Output of a DFT surrogate for possibly hypothetical materials (not simulated directly).

crystal	symmetry	method	result
Ti12Al10In5Pt6	P2/m	ML-r2SCAN	ρλ product along the best axis 21.7 ×10⁻¹⁶ Ω m²
Mg2Cu3AgSe4	P-3m1	ML-r2SCAN shifted to the HSE06 gap	absorption coefficient at 589 nm from direct transitions 6.1 per μm
Y2Ti2Nb2Zn3Co2	P4/mmm	ML-r2SCAN	interband imaginary permittivity ε″ at 2 eV 23.8
Zn2Al2Se5	Cc	ML-HSEsol	predicted min. direct gap 2.72 eV
Ti7Al5BN10	F-43m	ML-r2SCAN	root-mean-square Fermi velocity 3.37 ×10⁵ m/s
LaGe3	Pm-3m	ML-r2SCAN	Θ_D from the first moment of the phonon DOS 200 K
Li3Ba2TaP4	C2/c	ML-r2SCAN+rVV10	calculated density 4.22 g cm⁻³
CsKHfO3	C2/c	ML-r2SCAN+SOC	hole-band spin splitting 0.00 meV